Machine-learning estimates, not calculations

{"compound": "antiperovskite Ti₃AlC (100) on fcc Pb (110)", "method": "ML-r2SCAN+rVV10", "work of separation (WoS) [J/m^2]": 1.82}
{"compound": "P63/mmc Mo2GaC(0001) on Fm-3m LiI(100)", "method": "ML-r2SCAN+rVV10", "remark": "this method failed a lab check: work of separation", "work of separation (WoS) [J/m^2]": 1.01}
{"compound": "I41md TaAs(001) on F-43m AlSb(100)", "method": "ML-r2SCAN+rVV10", "remark": "this method failed a lab check: work of separation", "work of separation (WoS) [J/m^2]": 2.85}
{"compound": "cubic Ge (110) on orthorhombic PbBi₂S₄ (001)", "method": "ML-r2SCAN+rVV10", "work of separation (WoS) [J/m^2]": 1.31}
{"compound": "hexagonal Zr₅Al₃C (10-10) on cubic LaRu₂ (100)", "method": "ML-r2SCAN+rVV10", "work of separation (WoS) [J/m^2]": 3.47}
{"compound": "monoclinic Pd₇Se₂ (001) on NiAs-type RhTe (10-10)", "method": "ML-r2SCAN+rVV10", "work of separation (WoS) [J/m^2]": 1.61}
{"compound": "hexagonal Hf₃Al₃C₅ (0001) on cubic MgPd (111)", "method": "ML-r2SCAN+rVV10", "work of separation (WoS) [J/m^2]": 3}
{"compound": "cubic ZrRu (110) on tetragonal Zr₃GeO₈ (101)", "method": "ML-r2SCAN+rVV10", "remark": "this method failed a lab check: work of separation", "work of separation (WoS) [J/m^2]": 2.63}
{"compound": "P6/mmm YSi2(11-20) on Pmmn RuB2(110)", "method": "ML-r2SCAN+rVV10", "work of separation (WoS) [J/m^2]": 2.38}
{"compound": "monoclinic Ni₃Sn₄ (20-1) on cubic FeRh (100)", "method": "ML-r2SCAN+rVV10", "work of separation (WoS) [J/m^2]": 3.52}
{"compound": "Pnma Ni2Si(100) on P42/n Nb3Si(100)", "method": "ML-r2SCAN+rVV10", "work of separation (WoS) [J/m^2]": 4.44}
{"compound": "cubic Co₂MnSi (111) on hexagonal ScTe (10-10)", "method": "ML-r2SCAN+rVV10", "work of separation (WoS) [J/m^2]": 2.03}
{"compound": "cubic Nb₃Sn (110) on fluorite-type DyH₂ (110)", "method": "ML-r2SCAN+rVV10", "work of separation (WoS) [J/m^2]": 2.39}
{"compound": "tetragonal Sn (101) on D03 LaMg₃ (110)", "method": "ML-r2SCAN+rVV10", "work of separation (WoS) [J/m^2]": 1.82}
{"compound": "orthorhombic NiGe (101) on cubic Laves phase HfMo₂ (110)", "method": "ML-r2SCAN+rVV10", "work of separation (WoS) [J/m^2]": 4.12}
{"compound": "zinc blende-structured BN (110)–Pb (111) interface", "method": "ML-r2SCAN+rVV10", "remark": "this method failed its lab check", "interfacial cleavage energy [J/m^2]": 0.61}
{"compound": "I4/mmm WSi2(110) on R-3m RbTbS2(10-11)", "method": "ML-r2SCAN+rVV10", "remark": "this method failed a lab check: work of separation", "work of separation (WoS) [J/m^2]": 0.79}
{"compound": "hexagonal CdSe (0001)A on cubic GaSb (111)B", "method": "ML-r2SCAN+rVV10", "work of separation (WoS) [J/m^2]": 1.41}
{"compound": "hexagonal Ta₅N₆ (0001) on hexagonal Tm (0001)", "method": "ML-r2SCAN+rVV10", "work of separation (WoS) [J/m^2]": 3.27}
{"compound": "foordite SnNb₂O₆ (100) on orthorhombic PbBr₂ (001)", "method": "ML-r2SCAN+rVV10", "work of separation (WoS) [J/m^2]": 0.23}
{"compound": "B2 TbMg (100) on face-centered cubic Ag (111)", "method": "ML-r2SCAN+rVV10", "work of separation (WoS) [J/m^2]": 2.31}
{"compound": "α-W (111) on hexagonal SrPd₅ (0001)", "method": "ML-r2SCAN+rVV10", "work of separation (WoS) [J/m^2]": 4.62}